{"formula": "KCrO3(IO3)", "sg": "P21/c", "xc": "ML-GW (G0W0 from HSE06)", "estimated band gap [eV]": 5.31}
{"formula": "K3Sc2BeBr8", "sg": "P-3c1", "xc": "ML-HSE06", "estimated band gap [eV]": 0.66}
{"formula": "BaIn2As4", "sg": "Pnma", "xc": "ML-GW (G0W0 from HSE06)", "estimated band gap [eV]": 0.80}
{"formula": "CaMn4O6", "sg": "Cmcm", "xc": "ML-HSE06", "estimated band gap [eV]": 1.19}
{"formula": "MgTa6Te6", "sg": "C2/m", "xc": "ML-HSE06", "estimated band gap [eV]": 0.00}
{"formula": "Ba16Al7TlSb8Te40", "sg": "P-1", "xc": "ML-HSE06 with spin-orbit coupling", "estimated band gap [eV]": 1.27}
{"formula": "Y7RhBr12", "sg": "C2", "xc": "ML-HSE06", "estimated band gap [eV]": 0.68}
{"formula": "LiCs11V12F72", "sg": "C2/m", "xc": "ML-HSE06", "estimated band gap [eV]": 4.49}